Calculated results with some random noise added

With approximate HSE, we obtain for H at an interstitial site neighboring an Al-on-Si substitution in quartz (SiO2) [P3_221, #154] a pair binding energy (Al(Si)^0 + H(i)^+1 -> (Al(Si)–H(i))^+1, energy cost of separating the pair) of 0.53 eV.
With approximate HSE, we obtain for Li at an interstitial site neighboring a La-on-Hf substitution in monoclinic HfO2 [P2_1/c, #14] (remark: some electrons of La_Hf–Li_i(-2) may be the host's own; some electrons of Li_i(-1) may be the host's own) a pair binding energy (La(Hf)^-1 + Li(i)^-1 -> (La(Hf)–Li(i))^-2, energy cost of separating the pair) of -0.14 eV.